Machine-learning estimates, not calculations

{"compound": "V (111) [Im-3m]/GeS (001) [Pnma]", "method": "ML-predicted r2SCAN+rVV10", "remark": "this method failed a lab check: work of separation", "work per unit area to separate the interface into two free surfaces [J/m^2]": 4.16}
{"compound": "Ta2C (0001) [P-3m1]/TiSi (001) [Pnma]", "method": "ML-predicted r2SCAN+rVV10", "work per unit area to separate the interface into two free surfaces [J/m^2]": 4.03}
{"compound": "LaAsTe (001) [Pnma]/RbDyO2 (10-11) [R-3m]", "method": "ML-predicted r2SCAN+rVV10", "work per unit area to separate the interface into two free surfaces [J/m^2]": 0.75}
{"compound": "Rh (001) on MgCO3 (10−14)", "method": "ML-predicted r2SCAN+rVV10", "remark": "this method failed a lab check: a work of adhesion's change between two substrates", "reversible work per unit area to separate the interface into two free surfaces [J/m^2]": 0.71}